Estimates, from a fitted model

# ML-estimated C12 [gigapascals]; ML-estimated thermal conductivity κ [W/(m K)]; ML-estimated formation enthalpy [eV/atom]
ErCoNi | 87, 10.9, -0.35
CsGdF₄ | 27.8, 1.97, -3.94
ZnP | 47.8, 3.11, -0.30
BeFe₁.₇₉Ga₀.₂₁O₄ [Fd3̄m, cubic] | 141, 8.0, -2.12
Lu3In2 | 48.3, 9.4, -0.50
K2SBr6 | 12.9, 0.71, -0.91
TiGa₆O₁₁ | 137, 4.22, -2.38
Rb₀.₃Ag₀.₇F | 37.2, 0.72, -1.63
FeAlCu₂ | 120, 41.0, -0.13
Al7MnCl4 | 33.1, 5.0, -0.78
Ni₀.₇₂Hf₀.₂₈ | 138, 16.2, -0.50
PdCl | 33.7, 5.7, -0.47
Ru₀.₄₄Au₀.₅₆ | 173, 29.4, 0.25
Cr₀.₈V₀.₂ | 112, 60, -0.01
Cr₃Ga₇ | 57, 7.9, -0.11
CrNiIr | 183, 32.1, -0.09
SrHgC2S6 [R-3] | 26.2, 0.90, -0.55
GeB2Mo5 | 163, 22.0, -0.36
LaGa₅Fe | 46.7, 16.8, -0.40
SiSe₀.₂O₁.₈ [P3₁21, trigonal] | 10.5, 3.81, -2.91
HfO | 146, 12.6, -2.80
Mo₀.₉₃V₀.₀₇ | 159, 115, -0.03
K₂GeBr₁₀Pd | 9.7, 0.54, -0.98
Te₀.₉₉Se₀.₀₁ | 8.3, 1.73, -0.02
FeZn | 94, 41.2, -0.04
Cd₂Si | 41.6, 7.4, 0.02
CrCoCu | 127, 26.7, 0.09
La₀.₉Ce₀.₁Ag [Pm3̄m, cubic] | 42.5, 12.9, -0.25
FePtNi | 162, 65, -0.19
Tb2Ru2O7 | 139, 3.93, -2.50
Tl₀.₆B₀.₄N | 55, 4.60, 0.01
Hf3Zr3Pd6In10 | 83, 13.3, -0.59